Estimates for ideal, clean interfaces

According to surrogate r2SCAN+rVV10, rhombohedral Zr₃O(101̄1)/cubic Pd(100) has a work of separation (WoS) of 4.8 J m⁻².

According to surrogate r2SCAN+rVV10, Pm-3m SrZrO3(100) on F-43m ScAuSn(100) has a work of separation (WoS) of 1.3 J m⁻².

At the surrogate r2SCAN+rVV10 level, orthorhombic MoGe₂(001)/tetragonal BaAu₂O₄(100) (remark: this method failed a lab check: work of separation) shows a work of separation (WoS) of 3.5 J m⁻².

At the surrogate r2SCAN+rVV10 level, R-3c LaCuO3(01-12) on Cmc21 WP2(021) shows a work of separation (WoS) of 3 J m⁻².

At the surrogate r2SCAN+rVV10 level, cubic MgCu₂(110)/hexagonal Ru(101̄1) shows a work of separation (WoS) of 3.9 J m⁻².

According to surrogate r2SCAN+rVV10, Mg(0001) on Ta-ended Ta2N(0001) (ε-Fe2N structure) (remark: this method has passed no lab check, and failed one on pairs that react) has an interfacial cleavage energy of 3.1 J m⁻².

At the surrogate r2SCAN+rVV10 level, monoclinic TaAs₂(201̄)/cubic Rb₂PtCl₆(100) (remark: this method failed a lab check: work of separation) shows a work of separation (WoS) of 0.3 J m⁻².

At the surrogate r2SCAN+rVV10 level, trigonal Ho₂O₂Se(0001)/cubic CdF₂(111) shows a work of separation (WoS) of 1.6 J m⁻².

According to surrogate r2SCAN+rVV10, hexagonal Cr₂AlC(101̄0)/cubic Ti₃AlN(110) has a work of separation (WoS) of 3.6 J m⁻².

According to surrogate r2SCAN+rVV10, hexagonal BaAg₅(112̄1)/cubic K₃AuO(100) (remark: this method failed a lab check: work of separation) has a work of separation (WoS) of 0.9 J m⁻².

According to surrogate r2SCAN+rVV10, P4/mmm MnPt(110) on Fm-3m CsH(110) (remark: this method failed a lab check: work of separation) has a work of separation (WoS) of 1.1 J m⁻².

According to surrogate r2SCAN+rVV10, trigonal PtSe₂(0001)/tetragonal Co₂B(101) has a work of separation (WoS) of 1.8 J m⁻².